{"formula": "NbSi2GeS7", "sg": "I-4", "case": "(101) surface, from the bulk band edges", "xc": "ML-r²SCAN", "E_vac − E_VBM [eV]": 5.55}
{"formula": "Ca2MnMoO6(10-10) slab", "sg": "P321", "case": "from the bulk band edges", "xc": "ML-r2SCAN+U", "E_vac − E_VBM [eV]": 4.43}
{"formula": "NiHPO4(11-20) slab", "sg": "R-3", "case": "from the bulk band edges", "xc": "ML-HSE06", "E_vac − E_VBM [eV]": 9.09}
{"formula": "Sc3BSe6(1-10) slab", "sg": "P-1", "case": "from the bulk band edges", "xc": "ML-HSE06", "E_vac − E_VBM [eV]": 6.09}
{"formula": "RbCdB3O6(31-1) slab", "sg": "C2/c", "case": "from the bulk band edges", "xc": "ML-HSE06", "E_vac − E_VBM [eV]": 7.36}
{"formula": "ordered Hg0.5Zn0.5Se(122) slab", "sg": "Pmn2_1", "case": "from the bulk band edges", "xc": "ML-r2SCAN+rVV10", "E_vac − E_VBM [eV]": 5.54}
{"formula": "B2OS2(12-32) slab", "sg": "P-3m1", "case": "from the bulk band edges", "xc": "ML-HSE06", "E_vac − E_VBM [eV]": 7.11}
{"formula": "Ni5Mo3W2O15(010) slab", "sg": "Cmc2_1", "case": "from the bulk band edges", "xc": "ML-r2SCAN+U", "E_vac − E_VBM [eV]": 6.26}
{"formula": "Gd6MnGa2SnS14(010) slab", "sg": "P1", "case": "from the bulk band edges", "xc": "ML-r²SCAN", "E_vac − E_VBM [eV]": 5.07}
{"formula": "Mg3Ta2O8(10-1) slab", "sg": "C2/c", "case": "from the bulk band edges", "xc": "ML-r²SCAN", "E_vac − E_VBM [eV]": 7.81}
{"formula": "BeAl2ZnSe5(0001) slab", "sg": "R3m", "case": "from the bulk band edges", "xc": "ML-r²SCAN", "E_vac − E_VBM [eV]": 5.24}
{"formula": "Sr2ZnO3(10-11) slab", "sg": "P-3m1", "case": "from the bulk band edges", "xc": "ML-HSE06", "E_vac − E_VBM [eV]": 4.60}
{"formula": "BaSO4(112) slab", "sg": "Cmcm", "case": "from the bulk band edges", "xc": "ML-HSE06", "E_vac − E_VBM [eV]": 8.24}
{"formula": "AsO(PO4)", "sg": "P4/n", "case": "(001) facet, from the bulk band edges", "xc": "ML-HSE06", "E_vac − E_VBM [eV]": 10.72}
{"formula": "Ca2P3O8(01-1) slab", "sg": "P-1", "case": "from the bulk band edges", "xc": "ML-r2SCAN+U", "E_vac − E_VBM [eV]": 6.69}
{"formula": "AgHg2BS4(101) slab", "sg": "I-42m", "case": "from the bulk band edges", "xc": "ML-r²SCAN", "E_vac − E_VBM [eV]": 5.79}
{"formula": "Mg2AlAsN4(230) slab", "sg": "Pmn2_1", "case": "from the bulk band edges", "xc": "ML-r²SCAN", "E_vac − E_VBM [eV]": 5.14}
{"formula": "NiTeO(PO4)", "sg": "P-1", "case": "(011) facet, from the bulk band edges", "xc": "ML-r2SCAN+U", "E_vac − E_VBM [eV]": 6.88}
{"formula": "BaSr2Si3O9(100) slab", "sg": "P-1", "case": "from the bulk band edges", "xc": "ML-r²SCAN", "E_vac − E_VBM [eV]": 6.35}
{"formula": "ReCl4(110) slab", "sg": "P2/c", "case": "from the bulk band edges", "xc": "ML-r2SCAN+rVV10", "E_vac − E_VBM [eV]": 6.77}
{"formula": "LiVIrGa(100) slab", "sg": "F-43m", "case": "from the bulk band edges", "xc": "ML-HSE06", "E_vac − E_VBM [eV]": 3.72}
{"formula": "SrBAsO5(01-11) slab", "sg": "P3_1", "case": "from the bulk band edges", "xc": "ML-r²SCAN", "E_vac − E_VBM [eV]": 7.46}
{"formula": "Al2CaSe4(011) slab", "sg": "Cccm", "case": "from the bulk band edges", "xc": "ML-HSE06", "E_vac − E_VBM [eV]": 6.81}
{"formula": "Ba7Ge(BO3)6(11-20) slab", "sg": "R-3", "case": "from the bulk band edges", "xc": "ML-HSE06", "E_vac − E_VBM [eV]": 4.55}
{"formula": "BaMnOF4", "sg": "Fdd2", "case": "(110) surface, from the bulk band edges", "xc": "ML-r2SCAN+U", "E_vac − E_VBM [eV]": 7.16}
{"formula": "Y2Mg4In4SeS12", "sg": "P21", "case": "(10-1) surface, from the bulk band edges", "xc": "ML-r²SCAN", "E_vac − E_VBM [eV]": 6.51}
{"formula": "Ba3Nb2O8(10-11) slab", "sg": "R-3m", "case": "from the bulk band edges", "xc": "ML-HSE06", "E_vac − E_VBM [eV]": 5.66}
{"formula": "C2H6KO10P2V2", "sg": "P-1", "case": "(010) surface, from the bulk band edges", "xc": "ML-r2SCAN+U", "E_vac − E_VBM [eV]": 4.94}
{"formula": "beta-K2CrO4(101) slab", "case": "from the bulk band edges", "xc": "ML-HSE06", "E_vac − E_VBM [eV]": 7.15}
{"formula": "La3ScS6", "sg": "R-3", "case": "(14-50) surface, from the bulk band edges", "xc": "ML-r2SCAN+rVV10", "E_vac − E_VBM [eV]": 5.54}
{"formula": "T-GdTaO4(101) slab", "case": "from the bulk band edges", "xc": "ML-r²SCAN", "E_vac − E_VBM [eV]": 5.74}
{"formula": "Si3O4N2H2(001) slab", "sg": "I-42d", "case": "from the bulk band edges", "xc": "ML-HSE06", "E_vac − E_VBM [eV]": 7.51}